Machine-learning estimates, not calculations

Task: estimate the ML-r2SCAN+rVV10 result for A15 W(100) on cubic Ca3SnO(100) (remark: this method failed a lab check: work of separation).
Answer: work of separation per unit area 2 J/m2

Q: What does ML-r2SCAN+rVV10 give for Cm InGa3N4(010) [wurtzite (11-20)] on R-3 CaPtF6(01-12)?
A: The work of separation per unit area is 0.9 J/m2.

Q: What does ML-r2SCAN+rVV10 give for hexagonal MoP(10-10) on monoclinic CuAl(001)?
A: The work of separation per unit area is 2.2 J/m2.

Q: What does ML-r2SCAN+rVV10 give for orthorhombic Pt2Ge3(001) on hexagonal InN(10-10) (remark: this method failed a lab check: work of separation)?
A: The work of separation per unit area is 2.4 J/m2.

Q: What does ML-r2SCAN+rVV10 give for cubic Ir(100) on wolframite-type ZnWO4(110) (remark: this method failed a lab check: work of separation)?
A: The work of separation per unit area is 1.9 J/m2.

Task: estimate the ML-r2SCAN+rVV10 result for B1 LaBi(100) on hexagonal Co(10-11).
Answer: work of separation per unit area 2.1 J/m2

Q: What does ML-r2SCAN+rVV10 give for monoclinic Bi2Se3O10(11-1) on tetragonal MnO2(100)?
A: The work of separation per unit area is 0.8 J/m2.

Q: What does ML-r2SCAN+rVV10 give for Fd-3m ZrMo2(110) on Pm-3m LaZn(110)?
A: The work of separation per unit area is 3.1 J/m2.

Task: estimate the ML-r2SCAN+rVV10 result for orthorhombic FeP2(010) on rhombohedral SbI3(0001).
Answer: work of separation per unit area 0.3 J/m2

Q: What does ML-r2SCAN+rVV10 give for orthorhombic Cr3C2(001) on cubic ScPt3(111)?
A: The work of separation per unit area is 4 J/m2.

Q: What does ML-r2SCAN+rVV10 give for cubic TiW(100) [bcc (100)] on tetragonal ZrS(001)?
A: The work of separation per unit area is 2.3 J/m2.

Task: estimate the ML-r2SCAN+rVV10 result for Fm-3m VN(100) on P42/mnm TaO2(100).
Answer: work of separation per unit area 1.8 J/m2

Q: What does ML-r2SCAN+rVV10 give for cubic TiIr3(110) on tetragonal Mo2B(001)?
A: The work of separation per unit area is 5.8 J/m2.

Task: estimate the ML-r2SCAN+rVV10 result for fcc Cu(111) on tetragonal AgInS2(101) (remark: this method failed a lab check: work of separation).
Answer: work of separation per unit area 1.5 J/m2

Q: What does ML-r2SCAN+rVV10 give for γ-Ni(111) on tetragonal BaTiO3(100) (remark: this method failed a lab check: work of separation)?
A: The work of separation per unit area is 1.6 J/m2.

Q: What does ML-r2SCAN+rVV10 give for TiO2(101) (P42/mnm) on orthorhombic Y3GaO6(110)?
A: The work of separation per unit area is 1.1 J/m2.